Estimated by a model fitted to DFT

The (Mg(Hf) + W(Hf)) complex in o-HfO2 (Pca21) was studied in ML-estimated HSE06 hybrid DFT (remark: shallow levels aren't counted), where its transition level (3-/5-) above E_v equals 5.45 eV.